Within ML-r2SCAN, TmIn3 (Pm-3m) is found to have a first (lowest) plasmon energy of 12.3 eV.

Within ML-r2SCAN with HSE06 band edges, interstitial H in Al<sub>2</sub>Ru<sub>3</sub>Si<sub>3</sub> (P-1) (in the growth regime where the defect forms most readily) (remark: further charges may be stable) is found to have an E<sub>f</sub>(q = +1, E<sub>F</sub> = E<sub>VBM</sub>) of 1.36 eV.